Approximate values from a learned model for possibly hypothetical materials (not first-principles results).

We ran ML-DFT-r2SCAN on hexagonal Ba4SrLa3Zn3TaO15 in P63mc and found that its phonon free energy at 100 K is 44.8 meV atom⁻¹.

When CaTlZnCoPd2O8 in P-1 is calculated with ML-DFT-r2SCAN, the phonon free energy at 100 K is 60.7 meV atom⁻¹.

We ran ML-DFT-r2SCAN on triclinic C4H14F6N8S2Si in P-1 and found that its phonon free energy at 100 K is 190.5 meV atom⁻¹.

We ran ML-DFT-r2SCAN on orthorhombic La2TeInS5 in Cmc21 and found that its phonon free energy at 100 K is 25.5 meV atom⁻¹.

We ran ML-DFT-r2SCAN on Hf6CoAs2 in P-62m and found that its phonon free energy at 100 K is 20.8 meV atom⁻¹.

When BaCaPtO3 in C2/m is calculated with ML-DFT-r2SCAN, the phonon free energy at 100 K is 44.8 meV atom⁻¹.

When monoclinic Ca2Hf3MgF18 in C2/m is calculated with ML-DFT-r2SCAN, the phonon free energy at 100 K is 48.9 meV atom⁻¹.

When HfMo3Se2N6 in Pnma is calculated with ML-DFT-r2SCAN, the phonon free energy at 100 K is 69.7 meV atom⁻¹.